{"compound": "Yb4RhCd", "space_group": "I4/m", "method": "ML-r2SCAN", "remark": "probably metallic, and in good metals electrons carry most of the heat", "minimum lattice thermal conductivity [W/m-K]": 0.359}
{"compound": "VNi12B6", "space_group": "R-3m", "method": "ML-r2SCAN", "B [GPa]": 245}
{"compound": "Ga2Ge2O7", "space_group": "C2/c", "method": "ML-r2SCAN", "electron polaron effective mass [m_0]": 0.43}
{"compound": "KTi2Mo7S18", "space_group": "P-6m2", "method": "ML-r2SCAN", "average sound velocity [km/s]": 2.71}
{"compound": "VBIrPd", "space_group": "Pmmm", "method": "ML-r2SCAN", "charge-current spin polarization Pj [%]": -4}
{"compound": "SrLa6Te8", "space_group": "Fm-3m", "method": "ML-r2SCAN+rVV10", "volume per atom [Å³/atom]": 36.2}
{"compound": "Ba2TlO3F", "space_group": "P4/nmm", "method": "ML-r2SCAN", "total infrared absorption intensity [km/mol]": 4103}
{"compound": "Sr6PAs", "space_group": "P1", "method": "ML-r2SCAN+rVV10", "width of the hyperbolic region [eV]": 0.000}
{"compound": "CaGa2O4", "space_group": "C2/m", "method": "ML-r2SCAN", "r2SCAN gap without SOC [eV]": 3.54}
{"compound": "WNb2V3", "space_group": "P4/mmm", "method": "ML-r2SCAN", "real part of the dielectric constant at a wavelength of 633 nm": -0.5}
{"compound": "Pt3Sn(111)/TiSi2(010) (C54 type) stack", "method": "ML-r2SCAN+rVV10", "remark": "this method failed a lab check", "work of adhesion Wad (at most 2γ_metal) [J/m2]": 3.29}
{"compound": "CaZn2TeO6", "space_group": "C2/c", "system": "300 K", "method": "ML-r2SCAN", "lattice contribution to the thermal diffusivity [mm²/s]": 2.19}
{"compound": "Hf3OSe3", "space_group": "R-3", "method": "ML-r2SCAN+rVV10", "DOS(EF) (with SOC) [per eV per atom]": 0.209}
{"compound": "PdRuRhPt", "space_group": "Pmmm", "method": "ML-r2SCAN", "cohesive energy [eV/atom]": 5.31}
{"compound": "AsSe", "space_group": "Fm-3m", "method": "ML-r2SCAN", "Im ε_inter at ħω = 3 eV": 2.74}
{"compound": "Th4AlSiC2", "space_group": "P-6m2", "method": "ML-r2SCAN", "product of resistivity and electron mean free path along the most favourable axis [×10⁻¹⁶ Ω m²]": 17.0}